Estimates for ideal, clean interfaces

hexagonal LiPd(10-10)/tetragonal PtS(110) interface; surrogate r2SCAN+rVV10 (remark: this method failed a lab check: work of separation); work of separation: 2.18 J m-2
La(001) on B-ended VB2(0001) (aluminium diboride structure); surrogate r2SCAN+rVV10 (remark: this method has passed no lab check, and failed one on pairs that react); work of separation: 4.02 J m-2
Cu(111)–TaB(111) (CrB type) interface; surrogate r2SCAN+rVV10 (remark: this method has passed no lab check, and failed one on pairs that react); work of separation: 3.65 J m-2
tetragonal Cu2HgSiTe4(110)/α-GaF3(10-14) interface; surrogate r2SCAN+rVV10; work of separation: 0.47 J m-2
hexagonal LaCu2(0001)/hexagonal WS2(0001) interface; surrogate r2SCAN+rVV10 (remark: this method failed a lab check: work of separation); work of separation: 1.16 J m-2
body-centered cubic Nb(110)/orthorhombic BaPd(111) interface; surrogate r2SCAN+rVV10; work of separation: 2.11 J m-2
Cmcm ZrSi2(021) on I4/mcm Zr2Si(211); surrogate r2SCAN+rVV10; work of separation: 3.13 J m-2
orthorhombic BaCu2S2(101)/tetragonal SrO2(001) interface; surrogate r2SCAN+rVV10; work of separation: 0.42 J m-2
orthorhombic BaZnF4(010)/cubic RbH(110) interface; surrogate r2SCAN+rVV10; work of separation: 0.78 J m-2
body-centered cubic Ta(100)/hexagonal CdSe(11-20) interface; surrogate r2SCAN+rVV10 (remark: this method failed a lab check: work of separation); work of separation: 2.31 J m-2
cubic SrHg(100)/hexagonal Hf5Si3(10-10) interface; surrogate r2SCAN+rVV10; work of separation: 2.29 J m-2
hexagonal close-packed Os(0001)/rhombohedral PdCoO2(01-12) interface; surrogate r2SCAN+rVV10; work of separation: 3.07 J m-2
cubic LaMg2(111)/rhombohedral LiRhO2(0001) interface; surrogate r2SCAN+rVV10 (remark: this method failed a lab check: work of separation); work of separation: 1.61 J m-2
trigonal TiSe2(0001)/orthorhombic TiSi(110) interface; surrogate r2SCAN+rVV10; work of separation: 0.88 J m-2
NaCl-type InTe(100)/tetragonal Ca4As2O(001) interface; surrogate r2SCAN+rVV10 (remark: this method failed a lab check: work of separation); work of separation: 0.89 J m-2
Cmcm Pd3S(110) on P63/mmc Cd(0001); surrogate r2SCAN+rVV10; work of separation: 2.24 J m-2
tetragonal Ba2ZrO4(001)/cubic KBr(100) interface; surrogate r2SCAN+rVV10; work of separation: 0.28 J m-2
tetragonal FePt(101)/cubic MgAu(111) interface; surrogate r2SCAN+rVV10; work of separation: 2.56 J m-2
hexagonal ZrNi3(0001)/cubic Si(100) interface; surrogate r2SCAN+rVV10 (remark: this method failed a lab check: work of separation); work of separation: 3.44 J m-2
orthorhombic VB(010)/tetragonal FeGa3(101) interface; surrogate r2SCAN+rVV10 (remark: this method failed a lab check: work of separation); work of separation: 4.07 J m-2
tetragonal CaHI(001)/orthorhombic GaO2H(100) interface; surrogate r2SCAN+rVV10; work of separation: 0.2 J m-2
face-centered cubic Al(100)/body-centered cubic Mo(100) interface; surrogate r2SCAN+rVV10; work of separation: 4.69 J m-2
tetragonal WSi2(101)/orthorhombic YBO3(100) interface; surrogate r2SCAN+rVV10 (remark: this method failed a lab check: work of separation); work of separation: 1.55 J m-2
hexagonal Hf(10-10)/D03 LaMg3(110) interface; surrogate r2SCAN+rVV10; work of separation: 2.39 J m-2
Fm-3m HoAs(100) on Fd-3m Ge(110); surrogate r2SCAN+rVV10 (remark: this method failed a lab check: work of separation); work of separation: 1.16 J m-2
orthorhombic RuP2(010)/monoclinic BiO2(100) interface; surrogate r2SCAN+rVV10; work of separation: 1.62 J m-2
body-centered cubic Ta(110)/rhombohedral BiAlO3(11-20) interface; surrogate r2SCAN+rVV10 (remark: this method failed a lab check: work of separation); work of separation: 3.63 J m-2
R-3m Sb(0001) on P-6m2 MoP(0001); surrogate r2SCAN+rVV10; work of separation: 2.53 J m-2
tetragonal FePt(101)/wolframite-type InNbO4(010) interface; surrogate r2SCAN+rVV10 (remark: this method failed a lab check: work of separation); work of separation: 1.33 J m-2
Pbcn Mo2C(101) on P3121 BaZnO2(10-10); surrogate r2SCAN+rVV10 (remark: this method failed a lab check: work of separation); work of separation: 2.88 J m-2
4H SiC(11-20)/cubic antiperovskite Sr3BiN(100) interface; surrogate r2SCAN+rVV10; work of separation: 1.86 J m-2
trigonal Ni2In3(10-10)/orthorhombic YAlO3(110) interface; surrogate r2SCAN+rVV10 (remark: this method failed a lab check: work of separation); work of separation: 1.3 J m-2